1L-PtS2/Ti2CCl2 interface / ML-r²SCAN+rVV10 / energy per unit area to separate the interface into unrelaxed slabs 0.24 J/m^2
CaYZnSbTe2 (R-3m), neutral antimony vacancy defect, Sb-rich growth conditions / ML-r²SCAN / defect formation enthalpy ΔH_f 2.63 eV
NdV2O6(IO3) (Pbcm) / ML-r²SCAN / hole mass 5.5 m0
KCaBiWO6 (R3) / ML-r²SCAN / bulk elastic modulus 71 GPa
melt-quenched amorphous silicon aluminum zirconium oxide (Al/(Si+Al+Zr) = 0.16, Zr/(Si+Al+Zr) = 0.03) / ML-r²SCAN (remark: a learned potential made the glass) / formation energy E_f -2.95 eV/atom
CaLaCuS3 (Pnma) / ML-r²SCAN and r²SCAN+rVV10 / ε_inf 6.58
GeB3O6 (Pa-3) / ML-r²SCAN / E_f -2.22 eV/atom
melt-quenched amorphous titanium indium hafnium oxide (In/(Ti+In+Hf) = 0.24, Hf/(Ti+In+Hf) = 0.12) / ML-r²SCAN+rVV10 (remark: a learned potential made the glass) / Young's modulus E 124 GPa
amorphous Sb24Ge24Se52 / ML-r²SCAN+rVV10 (remark: a learned potential made the glass) / Young's modulus E 23.1 GPa
β-Ga2O3/β-(Al0.625Ga0.375)2O3 heterojunction grown on β-In0.25Ga1.75O3(−201) / an ML model of a dielectric-dependent hybrid+SOC (remark: this method failed a lab check) / conduction band offset ΔE_c (positive if lower in β-Ga2O3) 1.00 eV
Ga2AsP(001) contacted by RhPb2 / ML-r²SCAN with HSE06 band edges (remark: this method failed a lab check) / n-SBH 1.24 eV
Al3Sc(111) deposited on B-terminated MoB2(0001) (rhombohedral MoB2 type) / ML-r²SCAN+rVV10 (remark: this method failed a lab check) / separation work 3.13 J/m^2